Estimates for ideal, clean interfaces

estimated r2SCAN+rVV10 gives Hf5Ge3(10-11) covered by Cr(110) a work of separation of 3.37 J/m². estimated r2SCAN+rVV10 predicts that Pnma ZrGe(010) on Pbam Y4C5(110) has a work of separation of 2.17 J/m². estimated r2SCAN+rVV10 gives P-62m Pd2Si(10-10) on P-3m1 SrMg2Bi2(10-11) (remark: this method failed a lab check: work of separation) a work of separation of 1.4 J/m². estimated r2SCAN+rVV10 gives TaIr3(110) covered by Ti(10-11) a work of separation of 6.28 J/m². estimated r2SCAN+rVV10 gives Pnma ThSe2(001) on Pnnm InS(010) a work of separation of 0.92 J/m². estimated r2SCAN+rVV10 predicts that YPt3(100) covered by Pb(100) has a work of separation of 2.77 J/m². estimated r2SCAN+rVV10 predicts that CuAl2(211) covered by cubic La(111) has a work of separation of 2.58 J/m². estimated r2SCAN+rVV10 gives CaMoO4(101) covered by MnF2(100) a work of separation of 0.78 J/m².